Estimates, from a fitted model

Columns: ML-estimated band gap [eV]; ML-estimated atomic volume [Å³/atom]
InSCl, 3.29 25
Rb2As2S6, 2.38 28
RbH2Cl3O9, 7.87 14.6
Ge3SbInSe0.06Te5.94, 0.56 30
LiAl$_{0.5}$In$_{0.5}$Te$_2$, 2.11 31
BiOBr$_{0.4}$I$_{0.6}$ (space group #129), 1.83 23
Zn2.73Al0.18O0.01N1.99, 1.81 11.6
Mg$_{0.2}$Ni$_{0.8}$O, 3.91 9.2